Formula & Space group & Case & Functional & Remark & Result \\
\hline
monolayer antimonene on Ca2N & - & - & ML-r2SCAN+rVV10 & - & W_ad (unrelaxed) 1.8 J/m2 \\
SrFe₂(CO₃)₄ & P1̄ & - & ML-r2SCAN+U & - & shear modulus 32 GPa \\
(0001) YbSiH surface & R3̄m & - & ML-RPBE & - & H adsorption energy (RPBE) 0.0 eV \\
Sr₂MnIr₄Ge₃ & P4̄m2 & - & ML-DFT-r2SCAN & - & formation energy from the elements -0.7 eV per atom \\
Eu₃NbC₃O & Pnma & - & ML-r2SCAN+rVV10 & - & formation energy from the elements -1.0 eV per atom \\
HfRhAl2 & Cmcm & - & ML-rev-vdW-DF2 & - & formation energy from the elements -0.8 eV per atom \\
Pt(001) deposited on rock salt-type TaN(001) & - & - & ML-r2SCAN+rVV10 & this method failed a lab check & W_sep 4.3 J/m2 \\
ZnSiS3 & P21/c & - & ML-r2SCAN+rVV10 & - & CBM effective mass 0.7 mₑ \\
amorphous Si44P32Hf24 oxide & - & - & ML-r2SCAN+rVV10 & a learned potential made the glass & formation energy -2.9 eV per atom \\
amorphous Si94Zr6 oxynitride with 45% N & - & - & ML-r2SCAN+rVV10 & a learned potential made the glass & formation energy -2.0 eV per atom \\
ordered Ba₀.₅Sr₀.₅In₂Te₄ & Cccm & - & ML-r2SCAN and r2SCAN+rVV10 & - & ion-clamped dielectric constant 7.9 \\
a-Hf₀.₇₃Zr₀.₂₇O₀.₈N₀.₈ & - & - & ML-DFT-r2SCAN & a learned potential made the glass & static dielectric constant ε_0 27 \\
CdAl2SnP4 & Pna21 & - & ML-HSE06+D3 & - & estimated VBM–CBM gap 2.2 eV \\
Mg2Pd4InGa & P4/mmm & (112) surface & an ML model of the study of adsorption in HSE06 (starting from r2SCAN's structures) & - & energy of hydrogen adsorption with the Heyd–Scuseria–Ernzerhof (HSE06) functional -0.4 eV \\
ScCu on Ga2AsSb(110) & - & - & ML-r2SCAN with HSE06 band edges & this method failed a lab check & n-type Schottky barrier height -0.1 eV \\
Ba₂CeS₄ & Pbam & - & ML-r2SCAN+rVV10 & without LO-TO splitting & highest phonon wavenumber at q = 0 (without LO–TO splitting) 300 cm⁻¹ \\